- YInCrCl₆ in C2: ML-r2SCAN+U+rVV10 shifted to the HSE06 gap Abbe number Vd 26.3
- SrCuIn3 in I4mm: ML-DFT (r2SCAN) elastic constant C12 23 GPa